triclinic Mn₉Te₃W₂O₂₈ (P1̄); ML-r2SCAN+U; D_calc 5.73 g cm⁻³
tetragonal Ta₃Si (tantalum silicide) (P4/mmm); ML-r2SCAN; D_calc 14.3 g cm⁻³